# Output of a DFT surrogate for possibly hypothetical materials

Compound  Space group  System  Functional  Remark  Result
monoclinic C2Lu3  #12  (112) surface plane  ML-DFT-r2SCAN  -  γ_surf 1.24 J/m^2
amorphous B49Si37C14 at 2.139 g/cm³  -  -  ML-r2SCAN+rVV10  a learned potential made the glass  formation energy per atom 0.37 eV per atom
tetragonal Co2K2O5Rb4  #136  -  ML-r2SCAN+rVV10  -  estimated band gap E_g 1.41 eV
trigonal BaO7Tc2Te  #147  -  ML-vdW-DF3-opt2  -  estimated band gap E_g 1.20 eV
monoclinic Fe4H30Mg2Si33  #8  -  ML-DFT-r2SCAN  -  bulk elastic modulus 61 GPa
amorphous Ti-W-O (cation ratio Ti:W = 88:12)  -  -  ML-r2SCAN+rVV10  a learned potential made the glass  mass density (ρ) 4.38 g/cc
amorphous Te-La-W-O (cation ratio Te:La:W = 66:22:12)  -  -  ML-DFT-r2SCAN  a learned potential made the glass  zero-frequency dielectric constant 19.1
hexagonal BaYZr  #189  -  ML-DFT-r2SCAN  -  intrinsic resistivity at 300 K 159 micro-ohm cm
tetragonal GeHf2O8Zr  #116  -  ML-DFT-r2SCAN  -  ion-clamped dielectric constant (r²SCAN) 4.62
rhombohedral BiScSe3  #161  calculated at 300 K  ML-DFT-r2SCAN  -  isotope-pure lattice thermal conductivity (LTC) 1.58 W/(m K)
β-Al0.25In0.5Ga1.25O3/β-Al1.5In0.5O3 on β-Al0.25In0.25Ga1.5O3(010)  -  -  an ML model of a dielectric-dependent hybrid+SOC  this method failed a lab check  valence band lineup (β-Al0.25In0.5Ga1.25O3 measured from β-Al1.5In0.5O3) 0.37 eV
rhombohedral BaCs2O8W2  #166  V_Ba defect  ML-DD-RSH-CAM  further charges may be stable  (0/+) thermodynamic transition level above the valence band edge 2.08 eV
cubic Ba8In8Pd9PtZr42  #200  -  ML-DFT-r2SCAN  -  formation energy -0.29 eV per atom
K2CdGe2O6  C2221  -  ML-DFT-r2SCAN  -  formation energy -1.82 eV per atom
TaB  R-3m  -  ML-DFT-r2SCAN  -  intrinsic resistivity at 300 K 9.4 micro-ohm cm
Cu(100) on LaTaO4(001)  -  -  ML-r2SCAN+rVV10 with HSE06 band edges  this method failed a lab check  electron barrier height 1.28 eV
amorphous Si47Nb42Y11 oxide  -  -  ML-r2SCAN+rVV10  a learned potential made the glass  formation energy per atom -2.99 eV per atom
C4H10CaN2O10  C2/c  -  ML-r2SCAN+rVV10  -  effective mass of electrons 9.0 m_e
orthorhombic BaGe3NaNdO9  #19  -  ML-DFT-r2SCAN  -  bulk elastic modulus 73 GPa
rhombohedral OP3Ti4  #166  (01-15) surface plane  ML-r2SCAN+rVV10  -  workfunction 3.94 eV
triclinic C12H11BrO4S  #2  neutral V_C defect, C-rich chemical potentials  ML-DFT-r2SCAN  -  formation energy E_f 0.25 eV
Ti2Ta5C4N3  R-3m  (01-18) surface  ML-DFT-r2SCAN  -  γ_surf 1.67 J/m^2
Mg2PN3  Cm  (11-2) surface  ML-DFT-r2SCAN  -  ionisation energy 4.82 eV
orthorhombic Hg2KS4V  #40  -  ML-DFT-HSE06  -  electronic contribution to the dielectric constant 5.49